# Learned estimates of DFT results for known or invented materials (not simulated directly)

When the AgAsZr(011) surface (space group Immm) is calculated with ML-GGA-PBEsol, the surface energy γ is 0.91 J/m2.

When Sr4AlCuMoO9 (space group Pc) is calculated with ML-r²SCAN+U and HSE06, the low-frequency dielectric constant is 18.5.

When GeSrTe2 (space group C2/c) is calculated with ML-r²SCAN+rVV10, the effective mass (holes) is 0.89 m_e.

We ran ML-r²SCAN+rVV10 on bilayer SnY2Te4 (remark: this method failed a lab check) and found that its energy per unit area required to separate the layers is 0.286 J/m2.

We ran ML-r²SCAN, without spin-orbit coupling, over all directions on Bi8O7S21Sn8 (space group Fddd) and found that its electron band mass is 0.41 m_e.

When a-(ZrO2)0.567(HfO2)0.364(Sc2O3)0.07 is calculated with ML-r²SCAN with HSE06's shift (remark: a learned potential made the glass; this method failed a lab check), the predicted Tauc bandgap E_g is 5.19 eV.

We ran ML-HSE06 with spin–orbit coupling on the Ge0.9375Si0.0625/Ge0.8125Si0.1875 heterojunction (substrate: Si0.21875Ge0.78125(001)) (remark: this method failed a lab check) and found that its band offset CBM(second layer) − CBM(first layer) is 0.01 eV.

When R-3c LaAlO3(10-14) on P3121 BaZnO2(01-12) is calculated with ML-r²SCAN+rVV10 (remark: this method failed a lab check), the work per unit area to separate the interface into two free surfaces is 2.13 J/m2.

When amorphous Al39In30Sn19Ga12 oxide is calculated with ML-r²SCAN+rVV10 (remark: a learned potential made the glass), the tensile modulus is 127 GPa.

When substitutional Al on the P site (AlP) in CuP10 (space group P-1) is calculated with ML-r²SCAN+rVV10 with HSE06 band edges (remark: further charges may be stable), the transition level ε(0/−) measured from the VBM is 0.70 eV.

We ran ML-r²SCAN with HSE06 band edges on a Te self-interstitial (Te_i) in P2TeZn (space group I-42d) (remark: further charges may be stable) and found that its transition level ε(0/−) measured from the VBM is 1.22 eV.

We ran an ML model of a learned potential on a-Si0.78Al0.22O1.005N0.59 and found that its density is 2.68 g/cm^3.

When amorphous Fe62In18Na20 is calculated with ML-r2SCAN meta-GGA (remark: a learned potential made the glass), the density is 5.87 g/cm^3.

We ran ML-r2SCAN meta-GGA on Ag2MgTiS4 (space group I-4) (remark: without LO-TO splitting) and found that its top zone-centre optical mode is 404 cm⁻¹.

When BeCoCr4O8 (space group F-43m) is calculated with ML-r²SCAN+U, the shear modulus is 95 GPa.

When K2CdZn2S4 (space group C2/m) is calculated with ML-r²SCAN and HSE06, the high-frequency dielectric constant is 4.53.

When a Sb vacancy defect (Va_Sb) in Co2Sb2ScV (space group Pmn21) is calculated with ML-r²SCAN with HSE06 band edges (remark: further charges may be stable), the transition level ε(+/0) measured from the VBM is 0.57 eV.

When BrCl2Rb3 (space group P-3m1) is calculated with ML-HSE06 hybrid DFT, the predicted bandgap is 5.72 eV.

When Lu and Al on each other's sites in Lu19Al6Ge2MoO43 (space group R-3m) (charge: 0) is calculated with ML-r2SCAN meta-GGA, the formation energy of a pair of neighbouring anti-site defects is 1.72 eV.

We ran ML-r²SCAN+rVV10 with HSE06 band edges on the single-layer BiOCl/Sn(100) interface (remark: this method failed a lab check) and found that its electron injection barrier is -0.23 eV.

We ran ML-r²SCAN with HSE06 band edges on a F vacancy defect (VF) in F10RaZr2 (space group C2/c) (remark: further charges may be stable) and found that its transition level ε(+/0) measured from the VBM is 7.17 eV.

We ran ML-r2SCAN meta-GGA on La2ZnPtO6 (space group R-3) and found that its predicted bandgap is 2.19 eV.

When the single-layer ZrS3/Pt(100) interface is calculated with ML-r²SCAN+rVV10 with HSE06 band edges (remark: this method failed a lab check), the electron injection barrier is 0.35 eV.

When the Sb(0001)/Na2O(111) (antifluorite structure) interface is calculated with ML-r²SCAN+rVV10 (remark: this method failed a lab check), the reversible work per unit area to separate the interface into two free surfaces is 0.32 J/m2.

When Al2SeTe2 (space group I41md) is calculated with ML-r²SCAN and r²SCAN+rVV10, the low-frequency dielectric constant is 7.5.

When B3Co6Fe2La2Ni2 (space group P6/mmm) is calculated with ML-r2SCAN meta-GGA, the bulk modulus B is 159 GPa.

When a dilute Y solute in Pd is calculated with ML-r2SCAN meta-GGA, the ΔH_sol (elemental solute reference) is -3.40 eV.

We ran ML-r2SCAN meta-GGA on crystalline Ag3Ni on amorphous Al2O3 (remark: a learned potential made the glass) and found that its unrelaxed work of separation is 0.74 J/m2.

When As6Ca8Ra (space group R-3) is calculated with ML-HSE06 hybrid DFT, the high-frequency dielectric constant is 6.68.

When tetragonal PbClF(001) deposited on cubic Si(110) is calculated with ML-r²SCAN+rVV10 (remark: this method failed a lab check), the work per unit area to separate the interface into two free surfaces is 0.53 J/m2.

We ran ML-HSE06 with spin–orbit coupling on the CdTe0.1875Se0.8125/Al0.5Ga0.5As0.3125Sb0.6875 heterojunction (substrate: CdSe0.8125Te0.1875(001)) (remark: this method failed a lab check) and found that its band offset VBM(first layer) − VBM(second layer) is -0.97 eV.

When substitutional B on the K site (BK) in KS3Tl (space group Cmc21) is calculated with an ML model of the study of a defect (r²SCAN+rVV10, against HSE06's band edges) (remark: further charges may be stable), the ΔH_f of the defect at E_F = E_VBM + E_g/2 in its most favorable growth limit is 2.44 eV.